| Crystal | Symmetry | Case | Method | Remark | Result |
|---|---|---|---|---|---|
| amorphous AlAsSe (atomic ratio Al:As:Se = 37:38:25) | - | - | ML-r2SCAN+rVV10 | a learned potential made the glass | Young modulus 50 GPa |
| Cu₆TiNbTe₈ | #115 | - | ML-r2SCAN+rVV10 | - | estimated band gap 0.0 eV |
| Zr₂MnAl₃ (011̄2) surface | #166 | - | ML-r2SCAN | - | surface energy per unit area 1.9 J/m2 |
| amorphous GePTeSe (atomic ratio Ge:P:Te:Se = 48:11:36:5) | - | - | ML-r2SCAN with HSE06's shift | a learned potential made the glass; this method failed a lab check | estimated Tauc bandgap Eg 0.3 eV |
| Hg impurity in Ag at T = 700 K | - | - | ML-r2SCAN | - | free energy of grain boundary segregation -0.1 eV |
| amorphous SiAsSeO (atomic ratio Si:As:Se:O = 10:32:36:22) | - | - | ML-r2SCAN+D3 | a learned potential made the glass | estimated bandgap without tail states 2.0 eV |
| BaSn4P6 | C2/c | - | ML-r2SCAN | - | isotopically pure average lattice thermal conductivity at room temperature (r2SCAN, BTE) 2.3 W m⁻¹ K⁻¹ |
| amorphous SiB₀.₉₂₃ (mass density 2.489 g cm⁻³) | - | - | ML-r2SCAN+rVV10 | a learned potential made the glass | E_form 0.3 eV per atom |
| Hf₇Mg₂Sn₂B₇ | #1 | - | ML-r2SCAN | - | intrinsic resistivity at 300 K 26 micro-ohm cm |
| amorphous La48P44Hf8 oxide | - | - | ML-r2SCAN | a learned potential made the glass | zero-frequency dielectric constant 14 |
| K₂FeCuAg₂O₃ | #2 | - | ML-r2SCAN+U and HSE06 | - | electronic dielectric constant 4.4 |
| amorphous Si–Sr–O–N (35.9 at.% Si, 1.9 at.% Sr, 39.2 at.% O and 23 at.% N) | - | - | ML-r2SCAN with HSE06's shift | a learned potential made the glass; this method failed a lab check | estimated Tauc bandgap Eg 5.3 eV |
| Co₂Ge | #69 | - | ML-r2SCAN | - | shear modulus of elasticity 72 GPa |
| Ru₂B₃ contact on GaAs(110) | - | - | ML-r2SCAN | - | interfacial energy 1.3 J/m2 |
| Er3CSe2 | P-3m1 | Se and C on each other's sites, charge: 0 | ML-r2SCAN | - | swap energy ΔE_swap for two nearby atoms 2.2 eV |
| Ca₃Ti₂O₇ | #160 | - | ML-r2SCAN | - | estimated band gap 2.9 eV |